Output of a DFT surrogate for materials that may not exist (not calculations):

monoclinic PbNi7Al16O32 (space group Cm, monoclinic)
functional: ML-r²SCAN+U
stiffness matrix element C44: 91.9 GPa

monoclinic Sr2RuF8 (space group C2/m, monoclinic)
functional: ML-r²SCAN and HSE06
electronic part of the polarisability (α_el): 12.0 Å³ per formula unit

film of tetragonal Sn (100) on hexagonal Ru (0001)
functional: ML-r²SCAN+rVV10
shortest interfacial contact distance: 2.67 Å

trigonal AgCoRhF6 (space group P-31c, trigonal)
functional: ML-DFT (r2SCAN)
highest polar longitudinal optical phonon frequency: 537 1/cm

tetragonal KCaRu4P4 (space group P4/mmm, tetragonal)
functional: ML-DFT (r2SCAN)
reflectivity at 650 nm: 39.7 %

LaInUO6 (space group P-31c)
functional: ML-DFT (r2SCAN)
bulk modulus (K): 123 GPa

monoclinic Pr3YSc4O12 (space group Pm, monoclinic)
functional: ML-DFT (r2SCAN)
ε_ionic: 20.7

monoclinic BiNi2BAs2O10 (space group P2_1/m, monoclinic)
functional: ML-r²SCAN+U and HSE06
strongest infrared line wavenumber: 853 1/cm

orthorhombic Ca2ZnSe3 (space group Pnma, orthorhombic)
functional: ML-DFT (r2SCAN)
effective longitudinal optical phonon frequency: 27.9 meV

SnGe2Te3 (space group Immm)
functional: ML-r²SCAN+rVV10
predicted SOC-corrected band gap: 0.04 eV

a-Fe0.59Co0.18B0.18H0.05
functional: ML-DFT (r2SCAN)
remark: a learned potential made the glass
bond length (mean): 2.442 Å

rhombohedral SrZrAs2 (space group R-3m, rhombohedral)
functional: ML-r²SCAN+rVV10
lowest bulk plasmon energy: 15.1 eV